- Ag10Ge4O13 [#2]: ML-r²SCAN shifted to the HSE06 gap birefringence Δn at long wavelengths 0.046
- AlGa2Bi2B3S12 [C2/c]: ML-DFT-r2SCAN Young's modulus 46.8 GPa
- CdMgTe2 [#31], platinum replacing magnesium (PtMg), in the growth limit that most favours this defect: ML-r²SCAN+rVV10 with HSE06 band edges (remark: further charges may be stable) formation energy at the VBM for charge state -1 3.28 eV
- TaTi2NiN5 [#63]: ML-DFT-r2SCAN maximum local moment m_max 1.08 μ_B